Properties predicted by machine learning for materials that may not exist.

ML-r2SCAN+rVV10 with HSE06 band edges run on I-42d SiO2(100) on Fm-3m SrS(100) finished: band offset VBM(SiO2) − VBM(SrS) = -2.91 eV
ML-DFT-r2SCAN run on Y3AsSe3 (100) (I4132) finished: valence band maximum below the vacuum level = 4.89 eV
ML-DD-RSH-CAM run on CaAl2O(BO3)2 (R-3c), Be on B's site (remark: further charges may be stable) finished: ε(0/-) − E_v = 3.67 eV
ML-DFT-HSE06 run on GdV8Cu12IO32 (P1) finished: estimated band gap = 1.34 eV
ML-DFT-r2SCAN run on Cu8Au2Si (copper gold silicide) (C2/m), (100) slab finished: surface energy = 1.36 J/m^2
ML-r2SCAN+rVV10 run on TiW3O6 (titanium tungsten oxide) (Pmma), (100) slab finished: surface energy = 1.69 J/m^2
ML-DFT-r2SCAN run on C7H7AgO3S (100) (P21/c), from the bulk band edges finished: valence band maximum below the vacuum level = 5.24 eV
ML-DFT-r2SCAN run on largely disordered TiZr gate on amorphous hafnium silicate, interfacial oxygen 4.5 nm⁻² (remark: a learned potential made the glass; this method failed a lab check) finished: effective work function of the metal on the dielectric = 3.90 eV